Within ML-r2SCAN+rVV10, a zinc monoarsenide(110) slab in P4/mmm is found to have a work function of 4.7 eV.

AgNbO3/CaTiO3 on BiGaO3(001) was studied in an ML model of a dielectric-dependent hybrid+SOC (remark: this method failed a lab check), where its hole barrier from the first layer into the second equals 0.9 eV.

Hf2V2Fe3C3Se5O35 in Pnma was studied in ML-r2SCAN+U+rVV10, where its hole mass equals 18 m_e.

Within ML-HSE06+SOC, In0.625Al0.1875Ga0.1875As/AlAsSb (Sb fraction 0.8125), pseudomorphic on InAs(001) (remark: this method failed a lab check) is found to have an electron barrier from the first layer into the second of 1.0 eV.

Within ML-r2SCAN+rVV10, 79.1HfO2·13.9ZrO2·7Y2O3 glass (remark: a learned potential made the glass) is found to have a Young's modulus of 145 GPa.

Within ML-HSE06, TlAgCd2Se4 in I-4 is found to have an estimated band gap of 0.6 eV.

Within ML-r2SCAN+rVV10 with HSE06 band edges, interstitial Cd in Cd2TeSe in I-42d (in the growth that favours it most) (remark: further charges may be stable) is found to have a formation energy with Fermi level in mid gap of 0.8 eV.

Within ML-r2SCAN with HSE06 band edges, the V_As defect in zinc tin diarsenide in I-42d (in the growth limit that most favours this defect) (remark: further charges may be stable) is found to have a formation energy with Fermi level in mid gap of 1.4 eV.

bilayer FeGa2Te4 was studied in ML-r2SCAN+rVV10 (remark: this method failed a lab check), where its work of separation equals 0.26 J/m².

Within an ML model of a dielectric-dependent hybrid+SOC, β-(Al0.75In0.25)2O3/β-Al0.75In0.25GaO3, pseudomorphic on β-Al0.75In0.5Ga0.75O3(−201) (remark: this method failed a lab check) is found to have an electron barrier from the first layer into the second of -0.5 eV.

W67Si9N24 glass was studied in ML-r²SCAN (remark: a learned potential made the glass), where its density equals 15.6 g/cm³.

Within ML-r2SCAN+rVV10 with HSE06 band edges, Cu(111) on Zr-ended CaZrO3(010) (orthorhombic perovskite structure) is found to have an electron barrier of 2.3 eV.

InP/CdMgSe (Cd fraction 0.125), pseudomorphic on InP(001) was studied in ML-HSE06+SOC (remark: this method failed a lab check), where its electron barrier from the first layer into the second equals 0.6 eV.

Within ML-r2SCAN+rVV10 with HSE06 band edges, a ZrC(100) contact to ML MoS2 (remark: this method failed a lab check) is found to have an electron barrier of 0.2 eV.

Ba6Co3ScO12 in P1 was studied in ML-HSE06, where its estimated band gap equals 2.9 eV.

a HgMgPtAu2(010) slab in Cmcm was studied in ML-r²SCAN, where its work function equals 4.5 eV.

Within ML-r2SCAN+rVV10 with HSE06 band edges, a film of pyrite CuS2(110) on rhombohedral AgInO2(01-12) (remark: this method failed a lab check) is found to have an electron barrier of 0.4 eV.

ScSiO3 in P-31m (carriers: both) was studied in ML-HSE06 with spin-orbit coupling where it matters, over all directions, where its mean electron mass equals 1.7 electron masses.

Within ML-r2SCAN+U, LaTiMnCr3O10 in Pmna (at 300 K) is found to have an isotopically pure lattice thermal conductivity of 6 W/(m K).

Ge12Si49Se39 glass was studied in ML-r2SCAN with HSE06's shift (remark: a learned potential made the glass; this method failed a lab check), where its estimated Tauc gap equals 1.5 eV.

non-crystalline Zr79Ta10P11 was studied in ML-r²SCAN (remark: a learned potential made the glass; the modulus is about 15% above a fully relaxed glass's), where its Young's modulus equals 88 GPa.

Within ML-HSE06+SOC, In0.0625Ga0.9375As0.9375P0.0625/In0.625Ga0.375P on Ge(110) (remark: this method failed a lab check) is found to have an electron barrier from the first layer into the second of 0.1 eV.

Ca2VO3 in P-3m1 (for T = 300 K) was studied in ML-r2SCAN+U, where its isotopically pure lattice thermal conductivity equals 26 W/(m K).

Within ML-r2SCAN+rVV10 with HSE06 band edges, a film of hexagonal NbN(10-10) on rhombohedral Ca2PI(0001) (remark: this method failed a lab check) is found to have an electron barrier of 1.9 eV.

the face-centered cubic Pt(110)/tetragonal Sr2ZnN2(001) interface was studied in ML-r2SCAN+rVV10 (remark: this method failed a lab check), where its work of separation equals 2.3 J/m².

La3LuSn4Ir8 in R3 was studied in ML-HSE06, where its estimated band gap equals 0.0 eV.

Within ML-r²SCAN, Ag2ZnSiSe2S2 in Fmm2 (remark: without LO-TO splitting) is found to have a top optical phonon of 467 cm⁻¹.

Within ML-r²SCAN, Ti2TaSi2C2 in R-3m is found to have a shear modulus of 122 GPa.

bilayer V6AgTe6 was studied in ML-r2SCAN+rVV10 (remark: this method failed a lab check), where its work of separation equals 0.36 J/m².

Within ML-r2SCAN with hybrid band edges, amorphous Zn0.8Ti0.2O1.2 on 4H-SiC (remark: a learned potential made the glass; this method failed a lab check) is found to have an electron barrier of -1.1 eV.

Within ML-r²SCAN, ordered K1.5Na0.5MgSi in Pm is found to have a hole mass of 1.1 m_e.

Within ML-r²SCAN, a Mn3Ca electrode on amorphous ZrO2 (remark: a learned potential made the glass; this method failed a lab check) is found to have an effective work function of 3.5 eV.